Surrogate-model predictions

We ran surrogate HSE06 on vacancy-mediated S_N (V_N partner) [-2] in AlN in P63mc (wurtzite) and found that its migration barrier is 5.07 eV. When O-site Se with an adjacent O vacancy with charge +2 in rhombohedral LiTaO3 is calculated with ML-r2SCAN, the migration barrier is 2.31 eV. We ran ML-estimated r2SCAN on Cu migration by the interstitial mechanism in HfZrO4 in Pc (ordered ferroelectric, charge +2) and found that its activation energy for migration is 1.68 eV. We ran ML-HSE06 on interstitial Ru atoms, q = 0 in HfSiO4 in I41/amd (zircon-type) and found that its migration enthalpy is 0.84 eV. We ran ML-estimated r2SCAN on substitutional As on the Ta sublattice diffusing with a Ta vacancy in TaN in P-6m2 (WC-type) and found that its activation energy for migration is 3.18 eV. We ran ML-r2SCAN meta-GGA on interstitial vanadium diffusion in cadmium telluride (CdTe) (3+ charge state) and found that its migration barrier is 0.98 eV. When Bi atom at an interstitial site in the +3 charge state in GaN (wurtzite) is calculated with ML-predicted r2SCAN, the hopping barrier for long-range diffusion is 1.54 eV. We ran ML-estimated r2SCAN on migration of interstitial manganese in SiGe in F-43m (ordered zinc-blende, charge +3) and found that its hopping barrier for long-range diffusion is 0.98 eV. We ran surrogate r2SCAN on the +3 state of vacancy-assisted N on O sites (with V_O) in rutile GeO2 and found that its migration energy is 2.22 eV. We ran ML-HSE06 on the C interstitial in charge state 0 in ZrO2 (tetragonal) and found that its migration barrier is 1.97 eV. We ran ML-HSE06 on diffusing W interstitials in the +1 charge state in Sc2O3 in Ia-3 (bixbyite) and found that its migration enthalpy is 2.19 eV. When vacancy-mediated W diffusion in NiSi2 in Fm-3m (fluorite-type, on Ni's site, paired with a vacancy of Ni) is calculated with ML-predicted r2SCAN, the diffusion barrier is 3.3 eV. When migration of interstitial zinc in SiC in F-43m (3C, charge 0) is calculated with ML-estimated r2SCAN, the rate-limiting migration barrier is 1.53 eV. We ran surrogate r2SCAN on substitutional Zr on the Ca sublattice diffusing with a Ca vacancy, q = 0 in fluorite CaF2 and found that its energy barrier for diffusion (excluding formation) is 2.85 eV. When Lu_i [+1] in Ge in Fd-3m (diamond-cubic) is calculated with surrogate HSE06, the migration barrier is 1.51 eV. When P migration by the vacancy mechanism in GaSb in F-43m (zinc-blende, on Ga's site, paired with a vacancy of Ga, charge 0) is calculated with surrogate HSE06, the migration energy is 1.95 eV. When Ru migration by the interstitial mechanism in HfO2 in P21/c (monoclinic, charge 0) is calculated with ML-predicted HSE06, the migration barrier is 2.67 eV. We ran estimated r2SCAN on P migration by the vacancy mechanism in TiN in Fm-3m (rock-salt, on N's site, paired with a vacancy of N) and found that its migration barrier is 3.87 eV. We ran estimated r2SCAN on Si-site S with an adjacent Si vacancy in TiSi2 in Fddd (C54) and found that its migration barrier is 0.98 eV. We ran ML-estimated r2SCAN on Pd in interstitial configuration in the 0 charge state in cuprite Cu2O and found that its migration energy is 0.59 eV. We ran ML-r2SCAN on the Nb interstitial with charge +1 in BAs (zinc-blende) and found that its migration barrier is 2.7 eV. When Zr interstitial [0] in silicon is calculated with ML-estimated r2SCAN, the diffusion barrier is 2.16 eV. When interstitial Al atoms in charge state +3 in SrTiO3 in I4/mcm (tetragonal) is calculated with estimated HSE06, the migration enthalpy is 0.84 eV. We ran estimated r2SCAN on Ge atom at an interstitial site in charge state +2 in AlAs (zinc-blende) and found that its hopping barrier for long-range diffusion is 1.32 eV. When the +6 state of interstitial W in In2O3 (bixbyite) is calculated with ML-r2SCAN, the energy barrier for diffusion (excluding formation) is 1.8 eV. When the interstitial Mo atom with charge +6 in LaAlO3 (rhombohedral) is calculated with ML-predicted HSE06, the diffusion barrier is 3.29 eV. When vacancy-mediated Si_As (V_As partner), q = -2 in InGaAs2 (ordered zinc-blende) is calculated with ML-estimated r2SCAN, the energy barrier for diffusion (excluding formation) is 2.58 eV. We ran ML-predicted HSE06 on Cl(As) diffusing via V(As) in charge state -1 in GaAs (zinc-blende) and found that its activation energy for migration is 2.77 eV. When the -2 state of Si on Zn moving with a neighbouring V_Zn in ZnS in F-43m (zinc-blende) is calculated with estimated HSE06, the activation energy for migration is 1.98 eV. We ran ML-predicted r2SCAN on Al_int in charge state +1 in Ga2O3 in C2/m (β-phase) and found that its kinetic barrier to long-range diffusion is 1.29 eV. When the Ti interstitial carrying total charge +3 in InP (zinc-blende) is calculated with estimated HSE06, the migration enthalpy is 1.66 eV. We ran surrogate HSE06 on vanadium migration by the interstitial mechanism in La2O3 in P-3m1 (hexagonal, charge +1) and found that its migration barrier is 1.28 eV.